Surrogate-model predictions for materials that may not exist.

Calculations on erbium platinum silicide (ErPtSi) [P3m1] with ML-r²SCAN yield an elastic modulus c33 of 166 GPa.